Estimates for ideal, clean interfaces

cubic SrHg (110) with a delafossite PtCoO₂ (0001) overlayer; estimated r2SCAN+rVV10; work of separation 3.9 J/m²